Estimates for ideal, clean interfaces

crystal; functional; remark; ideal work of separation [J/m2]
YSi(010)/Co₂FeAl(110); estimated r2SCAN+rVV10; -; 2.5
Im-3m Ta(110) on R-3m PdCoO2(0001); estimated r2SCAN+rVV10; -; 6.1
FePt(101)/MgS(100); estimated r2SCAN+rVV10; this method failed a lab check: work of separation; 0.9
LaMg₂(100)/Al(110); estimated r2SCAN+rVV10; -; 2.4
Ti₆O(0001)/TlAgTe(001); estimated r2SCAN+rVV10; this method failed a lab check: work of separation; 2
MoP(0001)/ZnTe(110); estimated r2SCAN+rVV10; this method failed a lab check: work of separation; 2.4
C2/m CuAl(11-2) on Pm-3m Ni3Ge(110); estimated r2SCAN+rVV10; -; 4.6
Fd-3m LaPt2(100) on Cmc21 WP2(021); estimated r2SCAN+rVV10; -; 2.8
Cr₂AlC(10-10)/SrWO₄(101); estimated r2SCAN+rVV10; this method failed a lab check: work of separation; 0.8
NbC(100)/TmTl(111); estimated r2SCAN+rVV10; -; 1.9
MoP(10-11)/Dy(0001); estimated r2SCAN+rVV10; -; 3.7
Pm-3m ErMg(110) on I-42d CaGeN2(110); estimated r2SCAN+rVV10; this method failed a lab check: work of separation; 2.4
CuAl(001)/Co₂FeAl(111); estimated r2SCAN+rVV10; -; 3.9
NbPd₃(112)/Bi₂O₃(010); estimated r2SCAN+rVV10; this method failed a lab check: work of separation; 1.5
NbRu(101)/WC(11-20); estimated r2SCAN+rVV10; -; 5
Sr(001)/Mo₂B(101) (CuAl2 structure) interface; estimated r2SCAN+rVV10; this method has passed no lab check, and failed one on pairs that react; 2.1
Fe(110)/Ir(110); estimated r2SCAN+rVV10; -; 5.2
PtTe(0001)/fcc Co(111); estimated r2SCAN+rVV10; -; 2
Ni(001)/LaB₆(111) (calcium hexaboride structure) interface; estimated r2SCAN+rVV10; this method has passed no lab check, and failed one on pairs that react; 3.1
P42/mnm IrO2(110) on P21/m Ta2Se3(10-1); estimated r2SCAN+rVV10; -; 1
BaNb₄O₆(001)/Sr₂In₂O₅(100); estimated r2SCAN+rVV10; this method failed a lab check: work of separation; 2.2
Fddd TiSi2(001) on Fm-3m Au(100); estimated r2SCAN+rVV10; -; 2.9
Pm-3m VTc(110) on R-3m Ti5Al2C3(0001); estimated r2SCAN+rVV10; -; 5.1
ScNiBi(110)/LaYO₃(001); estimated r2SCAN+rVV10; -; 2